These calculated values have been blurred a little, so none is exact.

Density functional theory with approximate HSE06 puts the segregation energy (from the interior of In0.25Ga0.75N) for Mg in place of Ga or In at the interface of In0.25Ga0.75N on GaN(0001) (2.85×10¹⁴ per cm²) at about -0.04 eV.
Turning to N_Ge at the GaAs/Ge(001) heterointerface (1.55 x 10^14 cm^-2), the approximate HSE06 segregation energy (from the interior of Ge) amounts to about -0.4 eV.
The value we adopt for the approximate r²SCAN segregation energy (from the interior of Si0.75Ge0.25) of S_Ge or S_Si at the Si0.75Ge0.25/Si(110) interface (1.19 x 10^14 cm^-2) (remark: the alloy is an ordered stand-in) is about 0.04 eV.
The approximate r²SCAN segregation energy (from the interior of Ge) for Mg in place of Ge or Si at the interface of Ge on Si(001) (0.84×10¹⁴ per cm²) is about 0.09 eV.
For the Ge/Si0.25Ge0.75(001) heterojunction with Li incorporated interstitially at the interface (1.59 x 10^14 cm^-2) (remark: the alloy is an ordered stand-in), approximate r²SCAN gives the segregation energy (from the interior of Ge) as about 0.1 eV.
With the approximate r²SCAN functional, the segregation energy (from the interior of Si) for the Ge/Si(110) heterojunction with Tl on an interfacial Ge or Si site (0.8 x 10^14 cm^-2) works out to -0.3 eV.
The approximate HSE06 prediction for the segregation energy (from the interior of Si0.75Ge0.25) of an interstitial Li atom at the Si0.75Ge0.25-on-Si(110) interface (1.19 x 10^14 cm^-2) (remark: the alloy is an ordered stand-in) is about -0.09 eV.
For interstitial H at the In0.5Ga0.5As/InP(001) interface (1.43 x 10^14 cm^-2), we find the approximate HSE06 segregation energy (from the interior of In0.5Ga0.5As) to be 0.10 eV.
As for Ga in place of Ge or Si at the interface of Ge on Si0.25Ge0.75(001) (1.59×10¹⁴ per cm²) (remark: the alloy is an ordered stand-in), the segregation energy (from the interior of Ge) with approximate r²SCAN comes out at about 0.07 eV.
